ML estimates for known or invented materials (not calculations)

formula; space group; case; functional; remark; result
P63mc CdBr2(0001) [4H polytype] on F-43m ZnSe(110); -; -; ML-r2SCAN+rVV10 with HSE06 band edges; -; VBM of CdBr₂ relative to ZnSe -1.75 eV
Co₃Hf₄; I4̄3m; -; ML-DFT-r2SCAN; -; estimated E_g 0.00 eV
Ba(110)/B₂O₃(011̄1); -; -; ML-r2SCAN+rVV10; this method failed a lab check; work of separation 0.75 J m⁻²
amorphous Ta62Si20Mn18 oxide; -; -; ML-DFT-r2SCAN; a learned potential made the glass; static k value 13.7
glassy Al₀.₅₃Si₀.₃₃Hf₀.₁₄O₀.₃₅₇N₀.₉₁₉; -; -; ML-r2SCAN+rVV10; a learned potential made the glass; ΔE_f -1.81 eV per atom
AlAsMgS; Pca2₁; -; ML-DFT-r2SCAN; -; shear modulus of elasticity 28.7 GPa
BaCu2GeSe4; P3121; As on Se's site, in the growth that favours it most; ML-r2SCAN+rVV10 with HSE06 band edges; further charges may be stable; formation energy (E_F = E_g/2) 0.85 eV
CdClO₂Sb; Pnma; -; ML-DFT-HSE06; -; ε_inf 4.25
IrLaO₃; Pnma; migration of the O vacancy, ion charge: -2, path: the easiest; ML-r2SCAN on a learned potential's paths; -; migration barrier E_m 1.44 eV
In0.125Ga0.875As0.8125P0.1875/In0.0625Al0.9375As0.6875P0.3125 on GaAs(001); -; -; ML-HSE06 + spin-orbit coupling; this method failed a lab check; CBM of In₀.₀₆₂₅Al₀.₉₃₇₅As₀.₆₈₇₅P₀.₃₁₂₅ relative to In₀.₁₂₅Ga₀.₈₇₅As₀.₈₁₂₅P₀.₁₈₇₅ 0.06 eV
ordered InTe₀.₂₅Se₀.₇₅; R3m; -; ML-DFT-HSE06; -; ε_inf 7.28
CrEuHO₅; P2₁/c; -; ML-DFT-PBEsol; -; bulk modulus 70 GPa